Machine-learning estimates for real and hypothetical materials.

Nb3ReOs [R-3m], Nb migration by the vacancy mechanism, path: the easiest by ML-r2SCAN on a learned potential's paths -> activation energy for migration 1.7 eV